Approximate values from a learned model for materials that may not exist:

We ran ML-r²SCAN on amorphous Fe86Hf14 oxynitride with 50% N (remark: a learned potential made the glass) and found that its low-frequency dielectric constant is 18.9.
When Al$_{3}$Sc(111) in contact with Mo$_{2}$N(101) is calculated with ML-r2SCAN+rVV10 (remark: this method failed a lab check), the interfacial work of separation is 3.28 J m⁻².
When the (110) facet of Zn$_{4}$TeO$_{7}$ in F$\bar{4}$3m, cubic is calculated with ML-r²SCAN, the IP is 6.93 eV.
We ran ML-r2SCAN+rVV10 on amorphous (TiO$_{2}$)$_{0.907}$(La$_{2}$O$_{3}$)$_{0.093}$ (remark: a learned potential made the glass) and found that its per-atom formation energy is -3.43 eV/atom.
We ran ML-r2SCAN, quasi-harmonic to first order on K$_{3}$LiMn$_{10}$TeS$_{12}$ in Pnma, orthorhombic and found that its average linear CTE at 300 K (r2SCAN) is 17.1 ppm/°C.
We ran ML-r2SCAN with HSE06 band edges on the Ca self-interstitial ($\mathrm{Ca_{i}}$) in Sr$_{23}$Ca$_{8}$CrO$_{32}$ in P4/mmm, tetragonal (at the allowed chemical potentials that minimize its formation energy) (remark: further charges may be stable) and found that its E$_{form}$ (E$_{F}$ at midgap) is 3.07 eV.
We ran ML-r2SCAN+rVV10 on hexagonal Ru(0001) covered by rhombohedral NaInSe$_{2}$(10$\bar{1}$4), coincidence cell 2 (remark: this method failed a lab check) and found that its interfacial work of separation is 2.05 J m⁻².
When ZnHfN$_{2}$ in Pca2$_{1}$, orthorhombic is calculated with an ML model of a calculation of effective masses (r2SCAN on HSE06's structure, without spin-orbit coupling), the average hole effective mass is 1.23 m_e.
When orthorhombic BaAu$_{2}$P$_{4}$(011)/tetragonal potassium tetrachloroplatinate (001), coincidence cell 2 is calculated with ML-r2SCAN+rVV10 with HSE06 band edges, the valence band offset of the film with respect to the substrate is 1.13 eV.
When amorphous Hf67La17Zr16 oxide is calculated with ML-r2SCAN+rVV10 (remark: a learned potential made the glass), the tensile modulus is 131 GPa.
When NaRb$_{6}$In$_{7}$S$_{14}$ in R$\bar{3}$, rhombohedral (temperature: 300) is calculated with ML-r²SCAN, the r2SCAN-BTE orientationally averaged lattice thermal conductivity at 300 K in the isotopically pure limit is 0.86 W/(m·K).
We ran ML-r²SCAN on amorphous (GeO$_{2}$)$_{0.84}$(SiO$_{2}$)$_{0.11}$(ZnO)$_{0.05}$ (remark: a learned potential made the glass) and found that its low-frequency dielectric constant is 5.71.
When a Sc$_{3}$RuC$_{4}$ contact on β-Ga$_{2}$O$_{3}$(001) is calculated with ML-r2SCAN with HSE06 band edges (remark: this method failed a lab check), the Schottky barrier to the conduction band is -0.14 eV.
When the (0001) facet of In in P6/mmm, hexagonal is calculated with ML-r²SCAN, the work function is 3.88 eV.
When ZnV2Si21O48 in C2 is calculated with ML-r2SCAN+rVV10 (remark: without LO-TO splitting), the highest phonon wavenumber at q = 0 (without LO–TO splitting) is 1271 1/cm.
When UPdSb in P6$_{3}$/mmc, hexagonal is calculated with ML-r²SCAN, the shear modulus is 34.8 GPa.
When ordered AuIn$_{0.5}$Al$_{0.5}$SeS in C2, monoclinic is calculated with ML-r²SCAN, the hole mass is 0.84 m_e.
We ran ML-r²SCAN on Sr$_{8}$CoSi$_{2}$O$_{14}$ in C2, monoclinic and found that its shear modulus is 45.9 GPa.
When ErNbO4 in C2/c is calculated with ML-r²SCAN, the average electron effective mass is 2.00 m_e.
When Co in Pt at 900 K is calculated with ML-r²SCAN, the ΔG$_{seg}$ at grain boundaries is 0.05 eV.
We ran ML-r2SCAN+rVV10 with HSE06 band edges on Cr on Sb's site in TlGa25SbAs25 in P1 (in the growth that favours it most) (remark: further charges may be stable) and found that its E$_{form}$ (E$_{F}$ at midgap) is 1.13 eV.
When L12 HfIr$_{3}$(100) covered by AlB2-type ThNi$_{2}$(10$\bar{1}$1), coincidence cell 2 is calculated with ML-r2SCAN+rVV10 (remark: this method failed a lab check), the interfacial work of separation is 4.74 J m⁻².
We ran ML-r²SCAN on Ba$_{3}$Y$_{5}$Cu$_{5}$Ni$_{2}$O$_{15}$ in P2$_{1}$/c, monoclinic (at T = 300 K) and found that its κ$_{lat}$ without phonon-isotope scattering is 2.11 W/(m·K).
When fcc Cu(111) covered by monoclinic Lu$_{2}$WO$_{6}$(001) is calculated with ML-r2SCAN+rVV10 (remark: this method failed a lab check), the interfacial work of separation is 1.48 J m⁻².
We ran ML-HSE on Ba$_{3}$ZnTiWO$_{9}$ in P6$_{3}$mc, hexagonal and found that its enthalpy of formation is -2.74 eV/atom.
When rhombohedral BaTiO$_{3}$(11$\bar{2}$0) covered by fcc Pb(110), coincidence cell 2 is calculated with ML-r2SCAN+rVV10 (remark: this method failed a lab check), the interfacial work of separation is 0.58 J m⁻².
We ran ML-r²SCAN on ZrScIr$_{6}$ in P4/mmm, tetragonal and found that its enthalpy of formation is -0.72 eV/atom.
We ran ML-r2SCAN+rVV10 on amorphous Zr$_{0.43}$Al$_{0.3}$Hf$_{0.19}$La$_{0.08}$O$_{1.207}$N$_{0.402}$ (remark: a learned potential made the glass) and found that its tensile modulus is 142 GPa.
When GeIn$_{2}$S$_{4}$ in P4/nnc, tetragonal is calculated with ML-HSE06, on the structure from r2SCAN, the ε$_{∞}$ (HSE06) is 6.52.
When AgHgFeS$_{3}$ in C2, monoclinic is calculated with ML-r²SCAN, the shear modulus is 14.5 GPa.
When a neutral S vacancy in Ru3SeS5 in Pmn21 (S-rich) is calculated with ML-r²SCAN, the formation energy is 3.41 eV.
When HgCuTa$_{2}$O$_{8}$ in P$\bar{1}$, triclinic is calculated with ML-r²SCAN, the predicted energy band gap is 0.53 eV.